Neural-network predictions.

[ML-r2SCAN+rVV10 with HSE06 band edges] AlGaN2(010) [wurtzite (10-10)] covered by ScTaO4(010): barrier height for holes going from ScTaO4 to AlGaN2 = -1.78 eV